Predictions of a model fitted to DFT for known or invented materials (not calculations).

FeW2Al3 in P4/mmm, (103) slab by ML-r2SCAN => E_vac − EF 4.7 eV